Output of a DFT surrogate for possibly hypothetical materials (not simulated directly):

## HfZrIr2As2 (Pm)
ML-DFT-r2SCAN results
shear modulus: 73 GPa

## La8Pt9In7 (F-43m)
ML-DFT-r2SCAN results
shear modulus: 27 GPa

## Ag5Pb2O6 (P1)
ML-DFT-r2SCAN results
shear modulus: 18 GPa

## RbLi2Al4Ti6N13 (P-3m1)
ML-r2SCAN+rVV10 results
shear modulus: 106 GPa

## Ca3Co9Ni8O24 (P3m1)
ML-r2SCAN+rVV10 results
shear modulus: 74 GPa

## Mn15Hf17O48 (P1)
ML-r2SCAN+U results
shear modulus: 65 GPa

## YMo5ReSe8 (P1)
ML-DFT-r2SCAN results
shear modulus: 35 GPa

## Ra3Gd2MoO9 (P-3m1)
ML-DFT-r2SCAN results
shear modulus: 65 GPa